Values estimated by a neural network (not first-principles results)

With ML-DFT-HSE06, we obtain for Bi7 La1 O72 V24 (space group C2) a predicted band gap of 3.79 eV.
Calculations on Al1 Er1 Ta1 Te1 (space group P6_3mc) with ML-DFT-r2SCAN yield a compression modulus of 94 GPa.
Calculations on Eu3Ge2As4 (space group P21/c) with ML-r2SCAN+rVV10 yield a formation energy from the elements of -0.98 eV/atom.
With ML-DFT-r2SCAN, we obtain for the Fe6 Ge4 In2 Sb4 Ti5 (10-11) surface (space group R-3m) a surface formation energy of 1.10 J m⁻².
With ML-DFT-r2SCAN, we obtain for As3 Os1 Te3 W1 (space group C2/c) a static k value of 24.3.
With ML-DFT-r2SCAN, we obtain for Cs4 N3 Nb3 O15 (space group Amm2) a shear modulus of elasticity of 14.6 GPa.
With ML-DFT-r2SCAN, we obtain for O3 Pu1 Sn1 (space group Imma) an optical dielectric constant of 7.72.
Calculations on the Nb1 O2 (101) surface (space group Pnma) with ML-DFT-r2SCAN yield a surface formation energy of 0.91 J m⁻².